Neural-network predictions for known or invented materials (not calculations).

With ML-r²SCAN+rVV10, we obtain for triclinic dichloroquinacridone in P-1 a F_vib(298 K) of 174 meV/atom.